Estimates, from a fitted model

Columns: ML-estimated tensile modulus [GPa]; ML-estimated Debye temperature [K]; ML-estimated volume per atom V₀ [Å³/atom]; ML-estimated bulk modulus [GPa]
Al4.0109Cu0.2111O, 123 483 15.03 100
AuBrO (space group R-3), 38.1 156 20.9 39
TaTiMo, 176 317 16.91 190
EuSn, 61 196 31.5 39
Ba0.92Ni4Sn5.6Sb6.4, 115 269 23.2 90
Ba0.42Ni4Sb2.1Sn9.9, 107 256 22.1 90
Ti2Al0.6Sn0.4C (space group P63/mmc), 254 618 14.19 150
V2ZrH6N, 169 568 7.94 100
Hf0.7Zr0.3B2, 536 753 9.95 250
Mg0.9Ca0.1Ag0.965Ni0.005Sb0.99, 62 222 22.7 53
Ti0.58W0.42C, 519 713 10.21 310
Al8ZrTiWC9, 304 676 11.35 190
Mn4CoGa (space group C2/m), 185 414 12.75 120
CrNbIO5, 114 358 14.38 73
Cr0.8Rh0.2O0.97, 194 510 10.41 170
YGa0.04B1.96C2, 237 669 10.26 120